Estimated by a model fitted to DFT

monoclinic HfO2 in P21/c, I_O-In_Hf complex by surrogate HSE06 -> binding energy when E_F lies at the host's own trapped hole's level 1.49 eV